## O3PbRb2 [Cmc2_1]
ML-HSE06+D3 results
estimated band gap including spin-orbit coupling: 2.9 eV